Estimates for ideal, clean interfaces

Within ML-predicted r2SCAN+rVV10, R-3m PdCoO2(0001) on R-3m LiCoO2(0001) (remark: this method failed a lab check: work of separation) is found to have a work of separation of 2.15 J/m².
the ThSe(100)/ZrN(100) interface was studied in ML-predicted r2SCAN+rVV10, where its work of separation equals 0.95 J/m².
Cmcm MgTi2O5(001) on P-3m1 Nd2O2Se(0001) was studied in ML-predicted r2SCAN+rVV10, where its work of separation equals 1.44 J/m².
the V3B2(110)/Ti2O(01-11) interface was studied in ML-predicted r2SCAN+rVV10, where its work of separation equals 4.6 J/m².
the InTe(111)/ZrN(100) interface was studied in ML-predicted r2SCAN+rVV10, where its work of separation equals 1.25 J/m².
the ZrN(100)/Sc2Si2O7(010) interface was studied in ML-predicted r2SCAN+rVV10 (remark: this method failed a lab check: work of separation), where its work of separation equals 1.68 J/m².
the PbZrO3(001)/AlAs(110) interface was studied in ML-predicted r2SCAN+rVV10, where its work of separation equals 1.26 J/m².
Ti(0001) on GaN(10−10) (wurtzite structure) was studied in ML-predicted r2SCAN+rVV10 (remark: this method failed its lab check), where its work of separation equals 3.37 J/m².